Every entry in this file is a machine-learned estimate of what the listed functional would return, not a calculated or measured result. Some random noise has been added.

The estimated HSE06 hybrid DFT data give the binding energy (neutral pair from neutral constituents, isolated defects minus complex) for an interstitial Mo atom complexed with substitutional Fe (Mo<sub>i</sub>–Fe<sub>Si</sub>) in Si-I as 2.22 eV.
Using estimated HSE06 hybrid DFT, we find that the pair binding energy (energy cost of separating the pair) for neutral defects for the iron–aluminum complex ($\mathrm{Fe_{Ti}}$–$\mathrm{Al_{i}}$) in anatase titanium dioxide is about 3.75 eV.
In the estimated r2SCAN meta-GGA description of one Pd atom in an interstitial position at the interface that Si(100) forms with a-SiO₁.₂₂N₀.₅₂ (remark: an idealized interface; a learned potential made the glass), the interfacial dopant segregation energy is about -0.27 eV.
The short answer is that the estimated HSE06 hybrid DFT pair binding strength (energy by which the neutral pair lies below its separate neutral constituents) for a vacancy on the Se sublattice as a nearest neighbour of the Sc adatom in ML MoSe₂ is about 3.48 eV.
In this work, the binding energy (positive if they attract) (between neutral defects) for the chromium-manganese pair (Cr_{Ge}–Mn_{i}) in diamond-cubic germanium at the estimated HSE06 hybrid DFT level is 2.76 eV.
We report the estimated HSE06 hybrid DFT binding energy of the complex (energy released on pairing) for neutral pair from neutral constituents for the (Li_i–Mn_Ge) defect complex in α-Ge as 1.8 eV.
Property: trapping energy (energy released when the neutral cluster binds one more neutral interstitial); system: an extra C atom between lattice sites added to a single Si4V defect in diamond-cubic Ge; estimated HSE06 hybrid DFT value: 5.7 eV.
For a layer of Ru(0001) on a substrate of LiF(001) with 1.3e15 atoms/cm² of F sandwiched between them (remark: this method failed a lab check: a work of adhesion's change between two substrates), the estimated r2SCAN+rVV10 relaxed separation work is 0.52 J/m2.
